According to ML-r²SCAN+rVV10, the Pb (001)–ThO2 (110) (fluorite type) interface (remark: this method failed a lab check) has a work of separation of 0.56 J/m².
According to ML-DFT-r2SCAN, a-Al0.58P0.42O1.92 (remark: a learned potential made the glass) has a static dielectric constant of 5.50.
According to ML-r²SCAN+rVV10, amorphous Hf47Ti38Al15 oxide (remark: a learned potential made the glass) has a Young's modulus of 140 GPa.
According to ML-r²SCAN+rVV10, AsTeSe (space group P1) has a mean linear thermal expansion at 300 K of 17.2 ppm/K.
According to ML-r²SCAN+rVV10 with HSE06 band edges, Fe(110) on Zr-ended SrZrO3(101) (orthorhombic perovskite structure) has an electron barrier of 1.85 eV.
At the ML-r²SCAN+rVV10 level, the ML Bi2Se3/CoSi2 (110) interface shows a unrelaxed work of separation of 1.50 J/m².
According to ML-r²SCAN+rVV10, double-layer PbAs2Se4 (remark: this method failed a lab check) has a work of separation of 0.323 J/m².
According to ML-DFT-PBEsol, Sr7Co14GeAs15 (space group P2_1, no. 4) has a bulk modulus of 92 GPa.
At the ML-r²SCAN+rVV10 with HSE06 band edges level, the AgMg (110)–BiOCl (001) (matlockite type) interface shows an electron barrier of -0.24 eV.
According to ML-r²SCAN with HSE06 band edges, the InAlAs2 (001)/HfCo interface (remark: this method failed a lab check) has an electron barrier of 0.44 eV.
According to ML-r²SCAN+U, BeGeN2 (space group Pna2_1, no. 33) has a shear modulus of 158 GPa.
At the ML-r²SCAN+rVV10 level, the HoTe (100) (Fm-3m)/SrTiO3 (100) (Pm-3m) interface (remark: this method failed a lab check) shows a work of separation of 1.47 J/m².